Rough figures, taken from calculations and perturbed at random

Calculations on Ge on Zr's site next to interstitial O in monoclinic ZrO2 [P21/c] with approximate DFT-HSE06 yield a (+1/+2) thermodynamic transition level above the valence band edge of 0.93 eV.